Surrogate-model predictions

We ran ML-predicted r2SCAN+rVV10 on a cubic CuS₂(110)/hexagonal Hf₃Al₃C₅(0001) junction and found that its interface separation energy is 2.76 J m-2.
We ran ML-predicted r2SCAN+rVV10 on a cubic Cu(110)/cubic ScPd₃(110) junction and found that its interface separation energy is 3.41 J m-2.
We ran ML-predicted r2SCAN+rVV10 on the Sr(001)–Al₂O₃(112̄0) (corundum structure) interface (remark: this method failed a lab check: a work of adhesion's change between two substrates) and found that its work of interfacial separation per unit area is 1.32 J m-2.
We ran ML-predicted r2SCAN+rVV10 on Fm-3m NdTe(100) on Pm-3m YMg(110) and found that its interface separation energy is 1.21 J m-2.
We ran ML-predicted r2SCAN+rVV10 on a hexagonal Ti₂GaN(101̄0)/hexagonal V₂AlC(101̄0) junction and found that its interface separation energy is 4.54 J m-2.
We ran ML-predicted r2SCAN+rVV10 on a cubic Sr₃BiN(110)/cubic Gd₂O₃(110) junction and found that its interface separation energy is 1.48 J m-2.
We ran ML-predicted r2SCAN+rVV10 on an orthorhombic Zr₃AlN(010)/tetragonal Ta₂Ni(110) junction and found that its interface separation energy is 4.9 J m-2.
When a trigonal ZrSe₂(0001)/monoclinic Y₂GeO₅(201̄) junction is calculated with ML-predicted r2SCAN+rVV10, the interface separation energy is 0.52 J m-2.
When a monoclinic YNbO₄(010)/orthorhombic Zn₂PN₃(100) junction is calculated with ML-predicted r2SCAN+rVV10, the interface separation energy is 1.51 J m-2.
We ran ML-predicted r2SCAN+rVV10 on a cubic YB₁₂(111)/orthorhombic TlI(010) junction (remark: this method failed a lab check: work of separation) and found that its interface separation energy is 0.5 J m-2.
When a monoclinic Pt₅Se₄(001)/tetragonal RuO₂(110) junction is calculated with ML-predicted r2SCAN+rVV10, the interface separation energy is 0.96 J m-2.
When an orthorhombic AlGaN₂(100) [wurtzite (11-20)]/cubic HfO₂(110) junction is calculated with ML-predicted r2SCAN+rVV10, the interface separation energy is 2.03 J m-2.
We ran ML-predicted r2SCAN+rVV10 on a hexagonal Re(101̄0)/tetragonal CdSnP₂(110) junction (remark: this method failed a lab check: work of separation) and found that its interface separation energy is 2.86 J m-2.
When Pnma Ni2Si(001) on Pnma Pt2Ge3(100) is calculated with ML-predicted r2SCAN+rVV10, the interface separation energy is 3.12 J m-2.
When Na(110) on ZnWO4(010) (wolframite structure) is calculated with ML-predicted r2SCAN+rVV10 (remark: this method failed a lab check: a work of adhesion's change between two substrates), the work of interfacial separation per unit area is 0.95 J m-2.
When a tetragonal TaO₂(100)/hexagonal CdSe(0001)A junction is calculated with ML-predicted r2SCAN+rVV10 (remark: this method failed a lab check: work of separation), the interface separation energy is 1.03 J m-2.
When a cubic CsHgF₃(100)/tetragonal CaO₂(001) junction is calculated with ML-predicted r2SCAN+rVV10, the interface separation energy is 0.97 J m-2.
We ran ML-predicted r2SCAN+rVV10 on a cubic ZnSe(111)A/cubic PbTe(111) junction and found that its interface separation energy is 0.41 J m-2.
We ran ML-predicted r2SCAN+rVV10 on a cubic Ni(111)/hexagonal YCu₅(0001) junction and found that its interface separation energy is 3.9 J m-2.
We ran ML-predicted r2SCAN+rVV10 on an orthorhombic Ru₂Si(001)/cubic RuAl(100) junction and found that its interface separation energy is 5.01 J m-2.
When Im-3m Fe(110) on Pmmn Cu3Sn(021) is calculated with ML-predicted r2SCAN+rVV10, the interface separation energy is 3.19 J m-2.
When a monoclinic PrCuS₂(001)/tetragonal ZrO₂(101) junction is calculated with ML-predicted r2SCAN+rVV10, the interface separation energy is 0.92 J m-2.
We ran ML-predicted r2SCAN+rVV10 on P63/mmc Zr(0001) on Fm-3m CaO(100) (remark: this method failed a lab check: work of separation) and found that its interface separation energy is 1.11 J m-2.
When a cubic Ti₃AlN(100)/orthorhombic KAuO₂(010) junction is calculated with ML-predicted r2SCAN+rVV10 (remark: this method failed a lab check: work of separation), the interface separation energy is 0.32 J m-2.